These calculated values have been blurred a little, so none is exact

When substitutional In on the Ga site paired with the F-on-N substitution at nearest-neighbour distance in wurtzite GaN is calculated with approximate HSE06, the binding energy (Fermi level at the valence band's top) is 0.33 eV.

When substitutional tantalum on the hafnium sublattice beside nitrogen replacing an oxygen atom in Hf0.5Zr0.5O2 in hafnia's polar orthorhombic form, with Hf and Zr in alternate (001) planes is calculated with approximate HSE06, the binding energy (positive if they attract) (N_O(+2) + Ta_Hf(+1) → N_O–Ta_Hf(+3)) is -0.37 eV.

We ran approximate HSE06 on a nearest-neighbor pair of Sn at a Ga site and In in place of one Ga atom in β-Ga2O3 and found that its binding energy of the complex formed via In_Ga(0) + Sn_Ga(+1) → In_Ga–Sn_Ga(+1) is -0.17 eV.

When Sc on Hf's site next to Ta on Hf's site in polar orthorhombic HfO2 is calculated with approximate HSE06 (remark: some electrons of Sc_Hf–Ta_Hf(-5) may be the host's own; Sc_Hf–Ta_Hf(-5) may not be converged; some electrons of Ta_Hf(-4) may be the host's own), the reaction energy gain for Sc_Hf(-1) + Ta_Hf(-4) → Sc_Hf–Ta_Hf(-5) is -0.71 eV.